These calculated values have been blurred a little, so none is exact.

We consider an Al substitutional on Si adjacent to interstitial Na (Al$_{\mathrm{Si}}$–Na$_{\mathrm{i}}$) in α-quartz silicon dioxide, for which the approximate hybrid DFT (HSE06) pair binding energy (neutral pair from neutral constituents, > 0 is attractive) is about 6.5 eV.
We consider a B substitutional on Ga adjacent to a Be substitutional on Ga (B$_{\mathrm{Ga}}$–Be$_{\mathrm{Ga}}$) in ZB gallium(III) arsenide, for which the approximate hybrid DFT (HSE06) pair binding energy (neutral pair from neutral constituents, > 0 is attractive) is about 0.0 eV.
[approximate hybrid DFT (HSE06)] The pair binding energy (neutral pair from neutral constituents, > 0 is attractive) for P on Si's site next to a vacancy of Ge in zinc-blende SiGe (F-43m, an ordered alloy) (remark: P_Si–v_Ge(0) can rearrange into a lower defect; P_Si(+1) can rearrange into a lower defect; v_Ge(0) can rearrange into a lower defect) is about 1.66 eV.
For an oxygen–scandium divacancy (V$_{\mathrm{O}}$–V$_{\mathrm{Sc}}$) in cubic scandium(III) oxide, the pair binding energy (neutral pair from neutral constituents, > 0 is attractive) expected from approximate hybrid DFT (HSE06) is about 6.10 eV.
The approximate hybrid DFT (HSE06) prediction for the pair binding energy (neutral pair from neutral constituents, > 0 is attractive) of a Mg substitutional on In adjacent to a Se substitutional on P (Mg$_{\mathrm{In}}$–Se$_{\mathrm{P}}$) in cubic indium(III) phosphide (F$\bar{4}$3m, No. 216) is about 1.90 eV.
Entry for interstitial N adjacent to interstitial N (N$_{\mathrm{i}}$–N$_{\mathrm{i}}$) in monoclinic hafnium dioxide (P2$_{1}$/c, No. 14) (remark: N_i can rearrange into a lower defect): approximate hybrid DFT (HSE06) pair binding energy (neutral pair from neutral constituents, > 0 is attractive) = 3.62 eV.
The pair binding energy (neutral pair from neutral constituents, > 0 is attractive) that approximate hybrid DFT (HSE06) assigns to a La substitutional on Hf adjacent to a Zr substitutional on Hf (La$_{\mathrm{Hf}}$–Zr$_{\mathrm{Hf}}$) in hafnium dioxide (Pca2$_{1}$, No. 29) is about 0.2 eV.
The approximate hybrid DFT (HSE06) data give the pair binding energy (neutral pair from neutral constituents, > 0 is attractive) for a Cl substitutional on Se adjacent to a N substitutional on Se (Cl$_{\mathrm{Se}}$–N$_{\mathrm{Se}}$) in 2H-tungsten(IV) selenide (P6$_{3}$/mmc, No. 194) as about 1.9 eV.
This section concerns a substitutional Ga dopant adjacent to a substitutional S dopant (Ga$_{\mathrm{Si}}$–S$_{\mathrm{Si}}$) in diamond cubic elemental silicon (Fd$\bar{3}$m, No. 227), whose pair binding energy (neutral pair from neutral constituents, > 0 is attractive) in approximate hybrid DFT (HSE06) is about 1.99 eV.
In the approximate hybrid DFT (HSE06) description of a substitutional Bi dopant adjacent to interstitial H (Bi$_{\mathrm{Ge}}$–H$_{\mathrm{i}}$) in diamond-cubic germanium, the pair binding energy (neutral pair from neutral constituents, > 0 is attractive) is about 1.9 eV.
In the approximate hybrid DFT (HSE06) description of a F substitutional on O adjacent to an O monovacancy (F$_{\mathrm{O}}$–V$_{\mathrm{O}}$) in alpha-aluminium oxide, the pair binding energy (neutral pair from neutral constituents, > 0 is attractive) is about 1.43 eV.
For a system consisting of a Ga substitutional on Zr adjacent to a Ge substitutional on Zr (Ga$_{\mathrm{Zr}}$–Ge$_{\mathrm{Zr}}$) in baddeleyite (zirconium oxide), the approximate hybrid DFT (HSE06) pair binding energy (neutral pair from neutral constituents, > 0 is attractive) is about 0.5 eV.
Modelling Cu on Zn's site next to interstitial Li in wurtzite ZnO (P63mc) with approximate hybrid DFT (HSE06), one finds that the pair binding energy (neutral pair from neutral constituents, > 0 is attractive) is 1.35 eV.
